Machine-learning estimates for possibly hypothetical materials.

Task: estimate the ML-HSE06 result for AgLaSrS₂Se [Cmcm].
Answer: refr. index 2.38

Task: estimate the ML-r2SCANh, of the electrons alone, at long wavelengths result for Zr₆S₃N₂O₄F₁₈ [Pm].
Answer: refr. index 1.609

Task: estimate the ML-r2SCANh, of the electrons alone, at long wavelengths result for ordered Ba₀.₇₅Sr₀.₂₅O [Pm3̄m].
Answer: refr. index 1.92

Task: estimate the ML-r2SCAN result for CaZnMgF₆ [P312].
Answer: refr. index 1.441

Q: What does ML-HSE06 give for SrTi4VSbO12 [P2/c]?
A: The refr. index is 2.23.

Q: What does ML-r2SCAN give for CaAg2O2 [Im-3m]?
A: The refr. index is 2.47.

Task: estimate the ML-HSE06 result for TiHfLi₄O₆ [C2].
Answer: refr. index 1.93

Task: estimate the ML-r2SCAN result for Sn₈ZrTh₃O₂₄ [Cc].
Answer: refr. index 2.05